Machine-learning estimates, not calculations

{"formula": "Sc2O3", "sg": "Ia-3", "case": "W migration by the interstitial mechanism, bixbyite, charge +4", "xc": "ML-predicted HSE", "migration barrier [eV]": 2.25}
{"formula": "fluorite-type NiSi2", "sg": "Fm-3m", "case": "vacancy-mediated Se diffusion on the Ni sublattice", "xc": "ML-predicted r²SCAN", "migration barrier [eV]": 3.03}
{"formula": "Se1 Zn1", "case": "vacancy-mediated Lu diffusion on the Zn sublattice, charge state -1", "xc": "estimated r²SCAN", "migration barrier [eV]": 1.6}
{"formula": "ordered zinc-blende SiGe", "sg": "F-43m", "case": "diffusion of interstitial Pd, charge state +2", "xc": "ML-predicted r²SCAN", "migration barrier [eV]": 0.57}
{"formula": "Te1 Zn1", "case": "diffusion of interstitial Sn, charge state 0", "xc": "estimated r²SCAN", "migration barrier [eV]": 0.72}
{"formula": "tetragonal ZrO2", "sg": "P4_2/nmc", "case": "diffusion of interstitial Cr, charge state +3", "xc": "surrogate HSE", "migration barrier [eV]": 2.4}
{"formula": "3C-SiC", "sg": "F-43m", "case": "diffusion of interstitial Ni, charge state +2", "xc": "ML-r²SCAN", "migration barrier [eV]": 2.77}
{"formula": "Ga1 P1", "case": "vacancy-mediated N diffusion on the P sublattice, charge state -3", "xc": "ML-r²SCAN", "migration barrier [eV]": 2.78}
{"formula": "rock-salt TiC", "sg": "Fm-3m", "case": "vacancy-mediated Ta diffusion on the Ti sublattice", "xc": "surrogate r²SCAN", "migration barrier [eV]": 5.53}
{"formula": "anatase TiO2", "sg": "I4_1/amd", "case": "diffusion of interstitial Ta, charge state +5", "xc": "surrogate HSE", "migration barrier [eV]": 2.24}
{"formula": "Al1 N1", "case": "vacancy-mediated P diffusion on the Al sublattice, charge state -3", "xc": "ML-predicted r²SCAN", "migration barrier [eV]": 3.06}
{"formula": "ZrSiO4", "sg": "I41/amd", "case": "As migration by the interstitial mechanism, zircon-type, charge +1", "xc": "surrogate r²SCAN", "migration barrier [eV]": 0.6}
{"formula": "tetragonal SrTiO3", "sg": "I4/mcm", "case": "diffusion of interstitial Ga, charge state +1", "xc": "ML-r²SCAN", "migration barrier [eV]": 0.86}
{"formula": "β-Si3N4", "sg": "P6_3/m", "case": "diffusion of interstitial Ga, charge state -1", "xc": "estimated r²SCAN", "migration barrier [eV]": 0.19}
{"formula": "rhombohedral LaAlO3", "sg": "R-3c", "case": "diffusion of interstitial Au, charge state +3", "xc": "ML-predicted HSE", "migration barrier [eV]": 2.26}
{"formula": "cuprite Cu2O", "sg": "Pn-3m", "case": "diffusion of interstitial Fe, charge state +3", "xc": "surrogate r²SCAN", "migration barrier [eV]": 0.58}
{"formula": "C", "sg": "Fd-3m", "case": "Cu migration by the vacancy mechanism, diamond-cubic, on C's site, paired with a vacancy of C, charge +1", "xc": "ML-predicted HSE", "migration barrier [eV]": 6.82}
{"formula": "Al2O3", "sg": "R-3c", "case": "Ag migration by the interstitial mechanism, corundum, charge 0", "xc": "surrogate HSE", "migration barrier [eV]": 1.31}
{"formula": "Cd1 Te1", "case": "diffusion of interstitial Sb, charge state +3", "xc": "surrogate HSE", "migration barrier [eV]": 1.16}
{"formula": "orthorhombic YF3", "sg": "Pnma", "case": "diffusion of interstitial Pd, charge state 0", "xc": "ML-HSE", "migration barrier [eV]": 0.77}
{"formula": "Ga1 Sb1", "case": "diffusion of interstitial Ge, charge state 0", "xc": "surrogate r²SCAN", "migration barrier [eV]": 0.66}
{"formula": "Ga2O3", "sg": "C2/m", "case": "P migration by the interstitial mechanism, β-phase, charge +1", "xc": "estimated r²SCAN", "migration barrier [eV]": 0.97}
{"formula": "bixbyite Y2O3", "sg": "Ia-3", "case": "vacancy-mediated Cl diffusion on the O sublattice, charge state -1", "xc": "ML-predicted r²SCAN", "migration barrier [eV]": 2.96}
{"formula": "HfO2", "sg": "P21/c", "case": "Ag migration by the interstitial mechanism, monoclinic, charge 0", "xc": "ML-predicted HSE", "migration barrier [eV]": 2.1}
{"formula": "Ga1 N1", "case": "diffusion of interstitial Lu, charge state +3", "xc": "ML-estimated HSE", "migration barrier [eV]": 1.61}
{"formula": "N1 Ti1", "case": "vacancy-mediated Te diffusion on the Ti sublattice", "xc": "surrogate r²SCAN", "migration barrier [eV]": 4.06}
{"formula": "bulk 2H-WSe2", "sg": "P6_3/mmc", "case": "diffusion of interstitial vanadium, charge state +2", "xc": "estimated r²SCAN", "migration barrier [eV]": 1.41}
{"formula": "SnO", "sg": "P4/nmm", "case": "Be migration by the interstitial mechanism, tetragonal, charge +2", "xc": "ML-estimated r²SCAN", "migration barrier [eV]": 0.76}
{"formula": "SnO2", "sg": "P42/mnm", "case": "vanadium migration by the interstitial mechanism, rutile, charge +5", "xc": "ML-r²SCAN", "migration barrier [eV]": 0.67}
{"formula": "ordered crystalline InGaZnO4", "sg": "P2/m", "case": "diffusion of interstitial vanadium, charge state +2", "xc": "ML-HSE", "migration barrier [eV]": 1.11}
{"formula": "bixbyite In2O3", "sg": "Ia-3", "case": "diffusion of interstitial Co, charge state 0", "xc": "estimated r²SCAN", "migration barrier [eV]": 0.63}
{"formula": "O1 Zn1", "case": "diffusion of interstitial S, charge state -2", "xc": "ML-HSE", "migration barrier [eV]": 1.09}